These calculated values have been blurred a little, so none is exact.

The binding energy (positive if they attract) (Fermi level at mid-gap) for the Y-N pair (YHf–NO) in monoclinic HfO2 (No. 14), according to approximate HSE06, is about -0.3 eV.
For C on Si's site next to P on Si's site in diamond cubic Si (Fd-3m), approximate HSE06 gives the binding energy (positive if they attract) (Fermi level at the conduction band's bottom) as -0.08 eV.
For the Y-C pair (YAl–CAl) in sapphire (Al2O3), we find the approximate PBE0 binding energy (positive if they attract) (C_Al(0) + Y_Al(0) → C_Al–Y_Al(0)) to be about 0.61 eV.
For Mg on Si's site next to interstitial Li in alpha-quartz SiO2 (P3221) (remark: the host may rearrange around Mg_Si(0)), the binding energy (positive if they attract) (Mg_Si(0) + Li_i(+1) → Mg_Si–Li_i(+1)) expected from approximate PBE0 is 0.91 eV.
Question: For the H-Zn pair (H_i–Zn_Ga) in wurtzite GaN, what is the binding energy (positive if they attract) (Fermi level at mid-gap) in approximate HSE06? Answer: about 1.5 eV.
Checked the approximate HSE06 binding energy (positive if they attract) (Ca_Zr(-2) + Ge_Zr(0) → Ca_Zr–Ge_Zr(-2)) for the Ge-Ca pair (GeZr–CaZr) in m-ZrO2 and got about 0.2 eV.
For the Li-Na pair (Li_i–Na_Zn) in B4 ZnO (remark: a level of Na_Zn may be missing), approximate HSE06 gives the binding energy (positive if they attract) (Fermi level at the conduction band's bottom) as 0.63 eV.
For the O-Na pair (OF–NaCa) in CaF2 (No. 225) (remark: the host may rearrange around Na_Ca–O_F(0); the host may rearrange around O_F(+1)), the binding energy (positive if they attract) (Na_Ca(-1) + O_F(+1) → Na_Ca–O_F(0)) at the approximate HSE06 level of theory is about 0.9 eV.
At the approximate HSE06 level, the binding energy (positive if they attract) (Fermi level at the host's own trapped hole's level) for the vacancy-O pair (VCa–OF) in fluorite CaF2 (remark: O_F–v_Ca can rearrange into a lower defect; the host may rearrange around O_F(+2); the host may rearrange around v_Ca(+1); a lower state of v_Ca(+1) may be missing) is 1.7 eV.
Estimated binding energy (positive if they attract) (Ca_La(-1) + F_O(+1) → Ca_La–F_O(0)) for the F-Ca pair (FO–CaLa) in rhombohedral AlLaO3 (No. 167) (approximate PBE0): about 0.37 eV.
For a fluorine–calcium divacancy (VF–VCa) in fluorite CaF2 (remark: the host may rearrange around v_Ca–v_F(+1); the host may rearrange around v_Ca(0)), the approximate PBE0 binding energy (positive if they attract) (v_Ca(0) + v_F(+1) → v_Ca–v_F(+1)) is 0.74 eV.
Property: binding energy (positive if they attract) (Nb_Hf(0) + Y_Hf(-1) → Nb_Hf–Y_Hf(-1)); system: the Y-Nb pair (YHf–NbHf) in monoclinic HfO2 (No. 14); approximate r2SCAN value: about 0.06 eV.
Note that the approximate r2SCAN binding energy (positive if they attract) (C_Al(+1) + v_Al(-2) → C_Al–v_Al(-1)) for C on Al's site next to a vacancy of Al in α-Al2O3 (R-3c) (remark: v_Al can rearrange into a lower defect) is 2.2 eV.
Q: What is the approximate HSE06 binding energy (positive if they attract) (Si_Hf(-2) + W_Hf(-1) + e⁻ → Si_Hf–W_Hf(-4)) for Si on Hf's site next to W on Hf's site in monoclinic HfO2 (P21/c) (remark: some electrons of Si_Hf(-2) may be the host's own)? A: about -0.81 eV.
For N on O's site next to N on O's site in alpha-quartz SiO2 (P3221), the binding energy (positive if they attract) (Fermi level at the conduction band's bottom) at the approximate HSE06 level of theory is about -1.09 eV.
